Compound & Symmetry & Case & Method & Remark & Result \\
\hline
TlSnP & P6$_3$mc & - & ML-DFT-r2SCAN & - & elastic shear modulus 17.1 GPa \\
K2LiCrBr6 & P-3m1 & - & ML-r2SCAN+U+rVV10 & - & m$_h$* 1.97 m₀ \\
monolayer WSi$_2$N$_4$ contacted by TiSe$_2$ & - & - & ML-r2SCAN+rVV10 with HSE06 band edges & this method failed a lab check & n-type Schottky barrier height 2.32 eV \\
Yb$_2$Zr$_3$Sn$_4$(0 0 1) surface & P2$_1$/c & - & ML-DFT-r2SCAN & - & surface energy per unit area 1.29 J m⁻² \\
TiMoF6 & C2/m & - & ML-PBEsol+U & - & ε$_{inf}$ 2.54 \\
Lu/GaP(110) contact & - & - & ML-DFT-r2SCAN & - & γ$_{int}$ -2.96 J m⁻² \\
Ti$_2$AlC/Si(110) contact, with Pt segregated at the interface & - & - & ML-r2SCAN with HSE06 band edges & this method failed a lab check & n-type Schottky barrier height 0.48 eV \\
SmTi₃C₂ & P6₃/mmc & - & ML-DFT-r2SCAN & - & mean linear CTE at room temperature 6.5 ppm/K \\
HfH2 on ZnTe(110) & - & - & ML-r2SCAN with HSE06 band edges & this method failed a lab check & n-type Schottky barrier height 0.84 eV \\
Pm-3m BaNbO3(110) on I4/mmm TiAl3(101) & - & - & ML-r2SCAN+rVV10 & this method failed a lab check & work of separation (WoS) 2.04 J m⁻² \\
BaLaCuSbO$_6$ & Pma2 & neutral oxygen vacancy, O-rich & ML-r2SCAN+U & - & E$_f$ 3.17 eV \\
amorphous Ge34As18S48 & - & - & ML-r2SCAN+D3 & a learned potential made the glass & energy of formation (E$_{form}$) -0.15 eV/atom \\
Mn2FeTaO6 & R3 & - & ML-r2SCAN+U & - & conduction-band effective mass 13.6 m₀ \\
AlAgNa₂As₂ & Ibam & - & ML-G0W0 with spin-orbit coupling & - & estimated energy gap 1.32 eV \\
NaLiSb$_2$Se$_4$ & Cm & - & ML-DFT-r2SCAN & - & m$_h$* 0.48 m₀ \\
amorphous Si53Y32La15 oxide & - & - & ML-DFT-r2SCAN & a learned potential made the glass & energy of formation (E$_{form}$) -3.34 eV/atom \\
Ti6Al6S & Fd-3m & - & ML-DFT-r2SCAN & without LO-TO splitting & maximum zone-center phonon frequency (no LO-TO splitting) 457 cm-1 \\
interface of β-Al$_{1.25}$In$_{0.25}$Ga$_{0.5}$O$_3$ with β-Al$_{0.75}$In$_{0.5}$Ga$_{0.75}$O$_3$ on a ($\bar{2}$01) β-Ga$_2$O$_3$ substrate & - & - & an ML model of a dielectric-dependent hybrid + spin-orbit coupling & this method failed a lab check & valence band offset of β-Al$_{1.25}$In$_{0.25}$Ga$_{0.5}$O$_3$ with respect to β-Al$_{0.75}$In$_{0.5}$Ga$_{0.75}$O$_3$ -0.44 eV \\
HfGeO$_4$ & I4$_1$/amd & gallium atom occupying a germanium lattice site & ML-DD-RSH-CAM & further charges may be stable & acceptor ionization energy (0/1−) 2.09 eV \\
interface of AlGaSb (Al content 68.75%) with In$_{0.875}$Al$_{0.125}$As$_{0.875}$Sb$_{0.125}$ on a (001) GaSb substrate & - & - & ML-HSE06 + spin-orbit coupling & this method failed a lab check & valence band offset of Al$_{0.6875}$Ga$_{0.3125}$Sb with respect to In$_{0.875}$Al$_{0.125}$As$_{0.875}$Sb$_{0.125}$ 0.25 eV \\
Rb$_2$Au$_3$ & Immm & vacancy-mediated gold self-diffusion, path: the easiest & ML-r2SCAN on a learned potential's paths & - & diffusion energy barrier 0.84 eV \\
monolayer Bi$_2$Se$_3$ contacted by NbC(100) & - & - & ML-r2SCAN+rVV10 & - & unrelaxed W$_{sep}$ 0.66 J m⁻² \\
Cs$_2$Mo$_3$O$_9$(TeO$_3$) & P6$_3$ & - & ML-DFT-r2SCAN & - & mean linear CTE at room temperature 15.0 ppm/K \\
Mg$_2$InSbN$_4$ & Pmn2$_1$ & interstitial hydrogen & an ML model of the study of a defect (r2SCAN, against HSE06's band edges) & further charges may be stable & defect formation energy for a midgap Fermi level, minimized over the allowed atomic chemical potentials 0.31 eV \\